Predictions of a model fitted to DFT (not simulated directly).

We ran ML-r2SCAN on a (100)-oriented NdPt₃Sc₄ surface (space group P4/mmm, No. 123) and found that its surface energy per unit area is 1.25 J m-2.